Neural-network predictions for known or invented materials:

Task: estimate the ML-r²SCAN result for the (110) surface of La4Pr3GdCl24 (I4mm) (remark: 4f levels left out).
Answer: ionization potential 7.91 eV

Task: estimate the ML-r²SCAN result for the (40-41) yttrium(III) telluride surface (R-3c).
Answer: ionization potential 5.61 eV

Q: What does ML-r2SCAN+rVV10 give for the (10-1) surface of lanthanum yttrium rhodium oxide (La2YRhO6) (P21/c)?
A: The ionization potential is 4.27 eV.

Task: estimate the ML-r²SCAN result for the (100) surface of lithium uranium tungsten oxide (Li2UW2O10) (P-1).
Answer: ionization potential 7.59 eV